Estimated by a model fitted to DFT

ML-estimated HSE06 run on ZrSiO4 (I41/amd), Se on O's site next to interstitial Na finished: E_b for Fermi energy at mid-gap (positive if bound) = 0.23 eV
ML-predicted HSE06 run on silicon-I, substitutional selenium dopant complexed with vanadium at an interstitial site (remark: shallow levels aren't counted) finished: (+/0) donor level above the valence band = 0.97 eV
surrogate HSE06 run on tungstenite (tungsten disulphide) (P6_3/mmc), Y(W)–F(i) center finished: E_b for Y(W)[-] + F(i)[-] → (Y(W)-F(i))[2-] (positive if bound) = 0.17 eV
ML-HSE06 run on m-zirconium oxide, Mg(Zr)–K(i) center finished: E_b for Fermi energy at the conduction band edge (positive if bound) = 0.96 eV
estimated HSE06 run on bixbyite In2O3 (Ia-3), W on In's site next to a vacancy of O finished: E_b for W(In)[3+] + Vac(O)[2+] → (W(In)-Vac(O))[5+] (positive if bound) = -1.79 eV
estimated HSE06 run on zinc-blende gallium(III) arsenide (F-43m), C(As)–Fe(i) center finished: E_b for C(As)[-] + Fe(i)[+] → (C(As)-Fe(i))[0] (positive if bound) = 0.52 eV
ML-estimated HSE06 run on monoclinic ordered Hf0.5Zr0.5O2 (Pc), La(Zr)–Mn(Hf) center, chemically ordered alloy (remark: shallow levels aren't counted) finished: (2+/+) double donor level above the valence band = 0.55 eV
ML-HSE06 run on wurtzite zinc(II) oxide, Y(Zn)–O(i) center finished: E_b for neutral defects (positive if bound) = 0.34 eV
surrogate HSE06 run on α-quartz SiO2 (P3221), Sb on Si's site next to interstitial Li finished: E_b for Sb(Si)[-] + Li(i)[-] → (Sb(Si)-Li(i))[2-] (positive if bound) = 1.03 eV
ML-HSE06 run on β-Ga2O3 (C2/m), F on O's site next to interstitial Cu finished: E_b for Fermi level at the host's own trapped hole's level (positive if bound) = -0.77 eV
surrogate HSE06 run on α-gallium(III) nitride, Br(N)–Cr(i) center finished: E_b for Fermi energy at mid-gap (positive if bound) = -0.99 eV
surrogate HSE06 run on monoclinic HfO2 (P21/c), Ag on Hf's site next to Sr on Hf's site (remark: shallow levels aren't counted) finished: (-/2-) double acceptor level above the valence band = 1.56 eV
ML-HSE06 run on cubic diamond (carbon), B(C)–Na(i) center finished: E_b for neutral defects (positive if bound) = 6.55 eV
ML-predicted r2SCAN run on cubic Cu2O (dicopper oxide) (Pn-3m), diffusion of interstitial cobalt, cuprite, q = +2 finished: migration barrier = 0.55 eV
ML-r2SCAN run on InP (F-43m), Te migration by the vacancy mechanism, zinc-blende, on P's site, paired with a vacancy of P, charge +2 finished: migration barrier = 2.56 eV
ML-HSE06 run on 3C-SiC (F-43m), F on Si's site next to interstitial vanadium (V, which isn't a vacancy) finished: E_b for Fermi energy at mid-gap (positive if bound) = 2.21 eV